# A fitted model's guesses (not simulated directly)

[ML-r2SCAN+rVV10] rhombohedral Gd₇CoI₁₂ (R3̄): compression modulus = 21.1 GPa
[ML-r2SCAN+rVV10, without spin-orbit coupling, averaged at 300 K, over all directions] monoclinic BaTa₂S₆ (C2/m): ⟨mh*⟩ = 0.88 m_0
[ML-DFT (r2SCAN)] SrCa2ZnF8 (P2/m): effective mass (holes) = 7.1 m_0
[ML-DFT (r2SCAN)] monoclinic Cs₂Rb₂H₃IO₃ (P2₁/m): electron band mass = 0.43 m_0
[ML-DFT (r2SCAN)] orthorhombic Ra₂SnO₄ (Cmce), neutral Sn vacancy (VSn), tin-rich environment: energy of formation = 9.67 eV
[ML-r2SCAN+rVV10 with HSE06 band edges] ZnB2Se4 (Cccm), interstitial B (remark: further charges may be stable): (0/1-) acceptor level above the valence band = 1.71 eV
[ML-DFT (r2SCAN)] CaCu4Sb2 (R-3m): ΔEf = -0.27 eV per atom
[ML-DFT (r2SCAN)] tetragonal Hf₂NbCu₂ (P4/mbm): plasma frequency = 3.45 eV
[ML-r2SCAN+rVV10] hexagonal Nb₂GaC(0001) grown on rhombohedral MoS₂(0001) (remark: this method failed a lab check): work of separation W_sep = 2.34 J m⁻²
[ML-DFT (r2SCAN)] Pt (Fm-3m), dilute Rh solute: solution enthalpy referenced to the pure solute element = -0.20 eV
[ML-DFT (r2SCAN)] V2RuPd6 (C2/m), (510) surface: specific surface energy = 1.74 J m⁻²
[ML-DFT (r2SCAN)] tetragonal ScZn₁₂ (I4/mmm), single Sc ↔ Zn site swap, charge: 0: swap energy ΔE_swap for two nearby atoms = 2.40 eV